HfGa3 on O-terminated diamond(001) by ML-DFT-r2SCAN -> energy per unit interface area -3.49 J m⁻²
ScSn2–silicon(001) interface by ML-DFT-r2SCAN -> energy per unit interface area 0.58 J m⁻²
Au3In on CdTe(001) by ML-DFT-r2SCAN -> energy per unit interface area 0.38 J m⁻²
trivanadium silicide–β-Ga2O3(100) interface by ML-DFT-r2SCAN -> energy per unit interface area -0.08 J m⁻²
Au3In on AlSb(110) by ML-DFT-r2SCAN -> energy per unit interface area 0.22 J m⁻²
La2Sn5 on O-terminated diamond(110) by ML-DFT-r2SCAN -> energy per unit interface area -1.39 J m⁻²
AuSb2 on InGaP2(001) by ML-DFT-r2SCAN -> energy per unit interface area 0.64 J m⁻²
ScPd3 on Si(110) by ML-DFT-r2SCAN -> energy per unit interface area -0.03 J m⁻²
MoNi4–InGaAs2(110) interface by ML-DFT-r2SCAN -> energy per unit interface area 0.78 J m⁻²
lanthanum monosulfide–c-BN(001) interface by ML-DFT-r2SCAN -> energy per unit interface area 3.71 J m⁻²
antimony–H-terminated diamond(001) interface by ML-DFT-r2SCAN -> energy per unit interface area 0.66 J m⁻²
MgRh–H-terminated diamond(001) interface by ML-DFT-r2SCAN -> energy per unit interface area 1.49 J m⁻²
YRh2–indium arsenide (001) interface by ML-DFT-r2SCAN -> energy per unit interface area 0.12 J m⁻²
Zr2Cu on AlN(000-1) by ML-DFT-r2SCAN -> energy per unit interface area 1.46 J m⁻²
V3Ge–3C-SiC(001) interface by ML-DFT-r2SCAN -> energy per unit interface area 2.12 J m⁻²
VRh3–zinc sulfide (110) interface by ML-DFT-r2SCAN -> energy per unit interface area 1.12 J m⁻²
YIr–gallium phosphide (001) interface by ML-DFT-r2SCAN -> energy per unit interface area -0.29 J m⁻²
ScNi2–indium arsenide (001) interface by ML-DFT-r2SCAN -> energy per unit interface area 0.14 J m⁻²
Sc5Si3–silicon(001) interface, with interfacial P by ML-DFT-r2SCAN -> energy per unit interface area 0.46 J m⁻²
ZrNi2Ga–boron phosphide (001) interface by ML-DFT-r2SCAN -> energy per unit interface area 0.77 J m⁻²
ScNi2 on 6H-SiC(000-1) by ML-DFT-r2SCAN -> energy per unit interface area 1.11 J m⁻²
Sc3In–3C-SiC(001) interface by ML-DFT-r2SCAN -> energy per unit interface area 1.02 J m⁻²
VRh–germanium(111) interface by ML-DFT-r2SCAN -> energy per unit interface area 0.05 J m⁻²
Nb3Rh–silicon(110) interface, with interfacial Be by ML-DFT-r2SCAN -> energy per unit interface area 0.01 J m⁻²